| crystal | symmetry | method | result |
|---|---|---|---|
| BaNiCuGa2 | P-3m1 | ML-DFT-r2SCAN | reflectance at 633 nm 53.5 % |
| Sr2PtH6 | Fm-3m, #225 | ML-DFT-r2SCAN | vib. free energy (200 K) 127.6 meV/atom |